{"formula": "Au solute in Cu at 500 K", "xc": "ML-r2SCAN meta-GGA", "grain-boundary segregation free energy ΔG_seg [eV]": -0.33}
{"formula": "YAu9Zn3", "sg": "C2/m", "case": "neutral Zn vacancy, Zn-rich", "xc": "ML-r2SCAN meta-GGA", "defect formation enthalpy ΔH_f [eV]": 0.84}
{"formula": "Sr2PtSi3", "sg": "Pmm2", "xc": "ML-r2SCAN meta-GGA", "plasma energy [eV]": 3.31}
{"formula": "Sc2Pd4ZnIn", "sg": "R-3m", "xc": "ML-r2SCAN meta-GGA", "plasma energy [eV]": 5.16}
{"formula": "Ga0.9Ca0.1O1.45 in contact with 4H-SiC", "xc": "ML-r²SCAN with hybrid band edges", "remark": "a learned potential made the glass; this method failed a lab check", "electron injection barrier [eV]": -0.92}
{"formula": "melt-quenched amorphous (B2O3)0.46(Ta2O5)0.29(Y2O3)0.25", "xc": "ML-r²SCAN+rVV10", "remark": "a learned potential made the glass", "mass per unit volume [g/cm^3]": 5.13}
{"formula": "strontium molybdate(VI) (SrMoO4)", "sg": "I4_1/a", "case": "migration of the O vacancy, ion charge: -2, path: the easiest", "xc": "ML-r²SCAN on a learned potential's paths", "activation energy for migration [eV]": 0.70}
{"formula": "ordered Li2Cd0.6Zn0.4GeS4", "sg": "C2", "case": "(11-1) slab", "xc": "ML-r2SCAN meta-GGA", "valence band maximum below the vacuum level [eV]": 6.02}
{"formula": "Th4Ta4Tc", "sg": "P-3m1", "xc": "ML-r²SCAN+rVV10", "formation energy per atom [eV atom⁻¹]": 0.08}
{"formula": "Mo3O4F4", "sg": "P3m1", "xc": "ML-r²SCAN+rVV10", "estimated band gap [eV]": 1.40}
{"formula": "monolayer BiOBr contacted by PtTe", "xc": "ML-r²SCAN+rVV10 with HSE06 band edges", "remark": "this method failed a lab check", "n-type Schottky barrier height [eV]": -0.04}
{"formula": "Ba3Nb2O8(01-12)/NaBr(100)", "xc": "ML-r²SCAN+rVV10", "remark": "this method failed a lab check", "ideal work of separation (W_sep) [J m⁻²]": 0.51}
{"formula": "bismuth tetrathiophosphate (BiPS4)", "sg": "C222_1", "xc": "ML-r²SCAN+rVV10", "effective mass of electrons [m₀]": 0.71}
{"formula": "Y4Te3", "sg": "Cmmm", "xc": "ML-r2SCAN meta-GGA", "bulk modulus B_0 [GPa]": 59}
{"formula": "rhenium (Re)", "sg": "P6_3/mmc", "case": "single germanium impurity atom", "xc": "ML-r2SCAN meta-GGA", "solution enthalpy referenced to the pure solute element [eV]": 0.62}
{"formula": "KAuO2(010)/YScO3(100)", "xc": "ML-r²SCAN+rVV10", "remark": "this method failed a lab check", "ideal work of separation (W_sep) [J m⁻²]": 0.44}
{"formula": "junction between ZnS0.25Te0.75 and MgS on Ge(110)", "xc": "ML-HSE06+SOC", "remark": "this method failed a lab check", "conduction band lineup (second layer measured from the first layer) [eV]": 0.21}
{"formula": "AlAs0.25P0.75/In0.375Al0.3125Ga0.3125As on InP(001)", "xc": "ML-HSE06+SOC", "remark": "this method failed a lab check", "conduction band lineup (second layer measured from the first layer) [eV]": 0.04}
{"formula": "a-SiO2/a-HfO2 (oxide layer: 75% Na + 25% Ra)", "xc": "ML-r2SCAN meta-GGA", "remark": "a learned potential made the glass; this method failed a lab check; the HfO2 is largely crystalline", "ΔV_th [V]": -1.593}
{"formula": "Hf4InC2Sb", "sg": "P-6m2", "xc": "ML-r2SCAN meta-GGA", "shear elastic modulus [GPa]": 85}
{"formula": "ordered Ba0.75Sr0.25ZrO3", "sg": "I4mm", "case": "neutral vacant Zr site (Va_Zr), Zr-rich conditions", "xc": "ML-r2SCAN meta-GGA", "defect formation enthalpy ΔH_f [eV]": 15.74}
{"formula": "TiSn2O4", "sg": "P4_2/mbc", "case": "neutral vacant O site (Va_O), O-rich conditions", "xc": "ML-r2SCAN meta-GGA", "defect formation enthalpy ΔH_f [eV]": 4.43}
{"formula": "Zr3As4", "sg": "C2/m", "xc": "ML-r2SCAN meta-GGA", "shear elastic modulus [GPa]": 58}
{"formula": "BaMg3In2Ag2S8", "sg": "C2/m", "xc": "ML-GW (G₀W₀@r²SCAN)", "estimated band gap [eV]": 1.93}
{"formula": "Ca6Nb9W3O22", "sg": "P-3m1", "case": "migration of the Ca vacancy, ion charge: 2, path: the easiest", "xc": "ML-HSE06 on a learned potential's paths", "activation energy for migration [eV]": 1.20}
{"formula": "UTiNb2O10", "sg": "Fddd", "case": "migration of the Ti vacancy, ion charge: 1, path: the easiest", "xc": "ML-r²SCAN on a learned potential's paths", "activation energy for migration [eV]": 2.43}
{"formula": "Pd(111)/YSi(010)", "xc": "ML-r²SCAN+rVV10", "remark": "this method failed a lab check", "ideal work of separation (W_sep) [J m⁻²]": 3.80}
{"formula": "ordered AgIn0.5Ga0.5O2", "sg": "I-4", "case": "neutral vacant Ag site (Va_Ag), Ag-rich conditions", "xc": "ML-r²SCAN+rVV10", "defect formation enthalpy ΔH_f [eV]": 0.85}
{"formula": "Rb3SiH7", "sg": "P4/mbm", "xc": "ML-r2SCAN meta-GGA", "ε_∞": 2.82}
{"formula": "LiZn2Mn3O8", "sg": "C2/m", "xc": "ML-r²SCAN+U and HSE06", "low-frequency dielectric constant": 12.1}
{"formula": "Pd8PtAl2", "sg": "C2/m", "xc": "ML-r2SCAN meta-GGA", "shear elastic modulus [GPa]": 49}
{"formula": "CaGeF4", "sg": "Amm2", "xc": "ML-HSE06 hybrid DFT", "estimated band gap [eV]": 5.21}